Estimates, from a fitted model

Each compound, then its ML-estimated hardness [GPa]
Hf3Al1.45Si0.55: 8.8
Mo3Cu2S3Br3: 2.84
Pr6Sc2B: 1.40
PAlMoV: 7.7
TiCu0.7Ni0.3: 4.25
Ta0.17W0.83C: 24.0
Ge0.01Si0.99: 9.9
Ti3Ge2: 9.8
Ca0.86Eu0.14B6: 25.8
Ta9HfN3O20: 10.8
VCl: 2.10
NaAlS2 (I-42d, No. 122): 1.83
Hf3Sn2C: 3.52
YO12: 2.09
Ta0.8Zr0.2Ir: 8.9
CrLiGe2S2Se4 (Fdd2, No. 43): 2.47
Sn15Fe85: 4.22
Ag2Cd: 1.16
Zr0.85Hf0.15Br3.1: 1.42
K4Sr3Cd4Bi6O18: 3.54
Cu6Si: 5.6
HgAsS: 0.89
Cd3GeCl2O4: 2.45
CeSi2Fe2: 7.9